To the reader: each result here is what a machine-learned model estimates the named functional would give, not a calculation or measurement. Some random noise has been added.

This section concerns the Au(001)-on-rutile-type IrO2(110) interface carrying 1.0e15 B atoms per square centimetre (remark: not checked against measurements), whose work of separation (relaxed separated slabs minus the joined interface, per unit area, with the impurity on its preferred side) in ML-estimated r2SCAN is about 1.67 J/m2.
For the segregation energy per atom (most stable interface position minus a position inside the semiconductor) of an interstitial Pt atom sitting between the Cr film and the Ge(111) surface (remark: an idealized interface), ML-estimated r2SCAN yields about -1.41 eV.
If ML-estimated r2SCAN is used for Se on the Ge sublattice sitting between the Zr2Si (relaxed from COD 2310931) film and the Ge(001) surface (remark: an idealized interface), the resulting energy of segregation (dopant at the optimal interface site minus dopant in the semiconductor) is -2.58 eV.
Here the dopant segregation energy (positive if the dopant prefers the semiconductor interior to every interface site) for the ScPt/Si(111) heterointerface hosting the C_i defect (remark: an idealized interface) is given by ML-estimated r2SCAN as about -1.60 eV.
With exchange and correlation described by ML-estimated r2SCAN+rVV10, the separation energy per unit area (after relaxation, impurity kept on the side that minimizes the energy) for CuZn(110) bonded to rhombohedral MoB2-type MoB2(01-12) with B impurities at 1.2e15 cm⁻² in between (remark: this method has passed no lab check, and failed one on pairs that react) is 2.91 J/m².
For the 1NN complex of the Se-on-N substitution with a single O interstitial in BN (P63/mmc), the binding energy (energy released when two neutral defects form a neutral pair) expected from ML-estimated HSE06 is 4.82 eV.
System: Nb substituting for Ge next to the B_Si substitutional defect in SiGe, ordered as zinc blende (the real alloy is random); functional: ML-estimated HSE06; neutral-pair binding energy: 1.6 eV.
In ML-estimated r2SCAN, the segregation energy per atom (most stable interface position minus a position inside the semiconductor) associated with the Zr_i defect at the Ge(001) face beneath a layer of Zr (remark: an idealized interface) is about -4.14 eV.
Method: ML-estimated HSE06; property: incremental binding energy (separate cluster and interstitial minus the combined complex, all neutral); structure: the Sb4V cluster in Ge (Fd-3m) after capturing Fe at an interstitial site; value: about 2.01 eV.
With exchange and correlation described by ML-estimated HSE06, the pairwise binding energy for the nearest-neighbour pair of the Te-on-O substitution and interstitial vanadium in CeO2 (remark: all defects neutral) is 0.0 eV.
Checked the ML-estimated r2SCAN separation energy per unit area (after relaxation, impurity kept on the side that minimizes the energy) for the Os(0001)/rhenium diboride-type ReB2(11-20) interface with a sheet density of 4.0e14 N atoms per cm² (remark: not checked against measurements) and got about 4.0 J/m².
Note on the Cr(110)/orthorhombic perovskite-type YAlO3(001) interface after the addition of 0.75 ML of Cr (remark: not checked against measurements): relaxed separation energy per unit area with ML-estimated r2SCAN is 2.08 J/m².
If you need the binding energy of the added interstitial for an interstitial Ag atom bound to a monovacancy with one In substituted in its first shell in Si (Fd-3m) (remark: all defects neutral), ML-estimated HSE06 gives 3.6 eV.
Modelling the ScNi2Ga/Si(110) heterointerface hosting an extra Sc atom between lattice sites (remark: an idealized interface) with ML-estimated r2SCAN, one finds that the segregation energy (best interface site versus semiconductor bulk, negative values favour pile-up) is about -2.4 eV.
The ML-estimated r2SCAN+rVV10 value of the relaxed interfacial work of separation for the Cu(111)/Si-ended La2SiO5(010) (X1 oxyorthosilicate structure) interface after the addition of Si at 3/4 monolayer coverage (remark: this method failed a lab check: a work of adhesion's change between two substrates) is 0.61 J/m2.
Next is the nearest-neighbour configuration of interstitial O and a single Al interstitial in Ge (Fd-3m) (remark: all defects neutral), where ML-estimated HSE06 puts the pairwise binding energy at 1.6 eV.
